Surrogate-model predictions

crystal & symmetry & case & functional & remark & result \\
\hline
4H-SiC & - & nearest-neighbor pair of interstitial nitrogen and a potassium interstitial & ML-estimated HSE06 & - & binding energy of the pair in charge state +2 0.09 eV \\
sinoite (Si2N2O) & - & As on Si's site next to F on O's site & surrogate HSE06 & - & binding energy (attraction positive) for As_Si(-1) + F_O(+1) → As_Si–F_O(0) 3.08 eV \\
tetragonal ZrO2 & - & Cr on interstitial sites in the +1 charge state & estimated r2SCAN & - & kinetic barrier to long-range diffusion 2.16 eV \\
α-quartz SiO2 & - & Sc_Si-Te_O complex & estimated HSE06 & shallow levels aren't counted & +3/+2 level, VBM-referenced 1.14 eV \\
monoclinic HfO2 & - & first-neighbour pair formed by the Cu_i defect and Ti on the Hf sublattice & ML-predicted HSE06 & shallow levels aren't counted & transition level for -2/-3 relative to the VBM 5.66 eV \\
rhombohedral LaAlO3 & - & Sb in interstitial configuration in charge state +1 & ML-r2SCAN & - & activation energy for migration 1.11 eV \\
beta-Si3N4 & P63/m & nearest-neighbour pair of one Li atom in an interstitial position and substitutional Cd on the Si site & ML-HSE06 & shallow levels aren't counted & -1/-3 thermodynamic level (from VBM) 5.68 eV \\
wurtzite ZnO & P63mc & Fe_i-O_i pair & surrogate HSE06 & - & binding energy with the Fermi level at the conduction band's bottom 0.47 eV \\
rutile stannic oxide & P42/mnm, #136 & pair made of silicon substituting for tin and vanadium in an interstitial position & ML-estimated hybrid DFT (HSE06) & shallow levels aren't counted & ε(+3/+2) − Ev 2.14 eV \\
alpha-Al2O3 & R-3c & Li on Al's site next to Zn on Al's site & estimated HSE06 & shallow levels aren't counted & (0/-1) level measured from the valence band maximum 1.17 eV \\
hexagonal La2O3 & - & Mo_La-Na_i pair & surrogate HSE06 & shallow levels aren't counted & position of the +3/+2 level above the VBM 2.38 eV \\
MoS2 & - & H(i) in charge state -1, bulk 2H & estimated r2SCAN & - & long-range migration barrier 0.77 eV \\